Approximate values: calculated results with some random noise added.

System: Be on Ga's site next to Be on Ga's site in beta-Ga2O3 (C2/m) (remark: the host may rearrange around Be_Ga–Be_Ga(+1)); functional: approximate PBE0; charge-state transition level (+/0) referenced to the VBM: about 1.21 eV.
Within the approximate r²SCAN+rVV10 with HSE06 band edges approximation, the electron injection barrier for Pnma TiSi(110) on P21/c La2SiO5(10-1) (remark: this method failed a lab check: a barrier's change between two metals on one substrate) takes the value 2.01 eV.
We report the approximate HSE charge-state transition level (-/2-) under the CBM for the C_O–In_Ga center in monoclinic gallium oxide as about 0.39 eV.
For the Al_Hf–Ga_Hf center in monoclinic HZO (HfZrO4) (Pc, an ordered alloy) (remark: the host may rearrange around Al_Hf–Ga_Hf(0)), the approximate HSE metastable charge-state transition level (0/-) under the CBM is about 3.4 eV.
The conduction band offset E_c(second layer) − E_c(first layer) for an InAs0.5625P0.375Sb0.0625/InAs0.9375P0.0625 heterostructure on GaSb(001), according to approximate HSE06 with spin–orbit coupling, is -0.37 eV.
